# Predictions of a model fitted to DFT (not first-principles results)

1. Hg0.125Zn0.875Se/In0.4375Al0.5625As on Si(110): ML-HSE06 + SOC (remark: this method failed a lab check) valence band offset of Hg0.125Zn0.875Se with respect to In0.4375Al0.5625As -0.6 eV
2. junction between Cd0.625Mg0.375S0.75Te0.25 and In0.4375Al0.375Ga0.1875As grown on InP(110): ML-HSE06 + SOC (remark: this method failed a lab check) valence band offset of Cd0.625Mg0.375S0.75Te0.25 with respect to In0.4375Al0.375Ga0.1875As -0.8 eV
3. junction between InSb0.0625As0.9375 and Ga0.5625In0.4375Sb grown on InSb(001): ML-HSE06 + SOC (remark: this method failed a lab check) valence band offset of InAs0.9375Sb0.0625 with respect to In0.4375Ga0.5625Sb -0.3 eV
4. junction between GaSb0.3125As0.6875 and InSb0.3125P0.6875 grown on GaSb(001): ML-HSE06 + SOC (remark: this method failed a lab check) valence band offset of GaAs0.6875Sb0.3125 with respect to InP0.6875Sb0.3125 0.3 eV
5. junction between Cd0.6875Zn0.3125Se and InP grown on GaSb(110): ML-HSE06 + SOC (remark: this method failed a lab check) valence band offset of Zn0.3125Cd0.6875Se with respect to InP -0.5 eV
6. junction between In0.1875Al0.6875Ga0.125N and Ga0.75In0.25N grown on GaN(0001): ML-HSE06 + SOC (remark: this method failed a lab check) valence band offset of In0.1875Al0.6875Ga0.125N with respect to In0.25Ga0.75N -0.5 eV
7. junction between Ga0.0625In0.9375As and In0.625Al0.375As0.375Sb0.625 grown on In0.625Al0.375As(001): ML-HSE06 + SOC (remark: this method failed a lab check) valence band offset of In0.9375Ga0.0625As with respect to In0.625Al0.375As0.375Sb0.625 -0.5 eV
8. junction between Ga0.75Al0.25N and Mg0.1875Cd0.125Zn0.6875O grown on GaN(0001): ML-HSE06 + SOC (remark: this method failed a lab check) valence band offset of Al0.25Ga0.75N with respect to Mg0.1875Cd0.125Zn0.6875O -0.2 eV
9. junction between AlP0.125As0.875 and GaSb0.8125As0.1875 grown on ZnTe(001): ML-HSE06 + SOC (remark: this method failed a lab check) valence band offset of AlAs0.875P0.125 with respect to GaAs0.1875Sb0.8125 -0.9 eV
10. junction between GaP0.125As0.875 and Ga0.75Al0.25As grown on Ge(110): ML-HSE06 + SOC (remark: this method failed a lab check) valence band offset of GaAs0.875P0.125 with respect to Al0.25Ga0.75As 0.1 eV
11. junction between CdSe and In0.6875Ga0.3125As0.375Sb0.625 grown on GaSb(110): ML-HSE06 + SOC (remark: this method failed a lab check) valence band offset of CdSe with respect to In0.6875Ga0.3125As0.375Sb0.625 -1.4 eV
12. junction between Al0.5625In0.4375As and GaSb0.625As0.375 grown on GaSb(001): ML-HSE06 + SOC (remark: this method failed a lab check) valence band offset of In0.4375Al0.5625As with respect to GaAs0.375Sb0.625 -0.6 eV